Estimates from a network trained on simulations for possibly hypothetical materials

## In3 Sn1 Sr2 in P-4m2
ML-r²SCAN results
predicted band gap E_g: 0.00 eV